Surrogate-model predictions

{"formula": "Pm-3m Na3OCl(110) on P21/c LaTaO4(001)", "xc": "ML-predicted r2SCAN+rVV10", "work of separation [J/m²]": 1.4}
{"formula": "BaAgP(101̄0) deposited on magnesium tantalate (100)", "xc": "ML-predicted r2SCAN+rVV10", "work of separation [J/m²]": 0.6}
{"formula": "Nb₃Se₄(101̄0) deposited on SrGd₂O₄(001)", "xc": "ML-predicted r2SCAN+rVV10", "remark": "this method failed a lab check: work of separation", "work of separation [J/m²]": 1.6}
{"formula": "R32 Ni3S2(10-11) on Fm-3m Au(100)", "xc": "ML-predicted r2SCAN+rVV10", "work of separation [J/m²]": 1.7}
{"formula": "β-Co(100) deposited on zinc-blende boron nitride (100)", "xc": "ML-predicted r2SCAN+rVV10", "remark": "this method failed a lab check: work of separation", "work of separation [J/m²]": 4}
{"formula": "ScPt(110) deposited on Nb₃B₂(100)", "xc": "ML-predicted r2SCAN+rVV10", "work of separation [J/m²]": 3.4}
{"formula": "cobalt distannide (100) deposited on zinc cyanamide (110)", "xc": "ML-predicted r2SCAN+rVV10", "remark": "this method failed a lab check: work of separation", "work of separation [J/m²]": 0.5}
{"formula": "tantalum(110) deposited on Mo₃B₂(100)", "xc": "ML-predicted r2SCAN+rVV10", "work of separation [J/m²]": 5.6}